Neural-network predictions for known or invented materials (not calculations)

Calculations on K (110) on top of anatase-structured TiO2 (001) with ML-r2SCAN+rVV10 with HSE06 band edges yield an electron barrier of -0.07 eV.